Surrogate-model predictions

Formula  Symmetry  System  Theory  Remark  Result
bixbyite In2O3  Ia-3  N(O)-Y(In) associate  ML-predicted hybrid DFT (HSE06)  -  complex binding energy (positive if bound) for (N(O)-Y(In))^{-1} formed from N(O)^{-1} + Y(In)^{0} -0.32 eV
InGaZnO4  P2/m  Y on In's site next to interstitial O, an ordered alloy  ML-hybrid DFT (HSE06)  shallow levels aren't counted  charge-state transition level (+2/+1) under the CBM 2.72 eV
zinc-blende SiC  -  S(C)-Se(C) associate  ML-estimated hybrid DFT (HSE06)  shallow levels aren't counted  charge-state transition level (+4/+3) referenced to the VBM 1.73 eV
ordered Hf0.5Zr0.5O2  Pc  Mg(Zr)-Cu(i) associate, compositionally ordered alloy  estimated hybrid DFT (HSE06)  shallow levels aren't counted  charge-state transition level (−1/−3) referenced to the VBM 5.18 eV